These calculated values have been blurred a little, so none is exact

cuprite Cu2O, Ni diffusing interstitially, 1+ charge state, unpaired electrons: 1 by approximate r²SCAN => migration barrier in all three dimensions 0.91 eV